A fitted model's guesses for materials that may not exist

At the ML-r2SCAN with HSE06 band edges level, Pt3Zn in contact with Si (110), with interfacial Er (remark: this method failed a lab check; 4f levels left out) shows an electron barrier of 0.61 eV.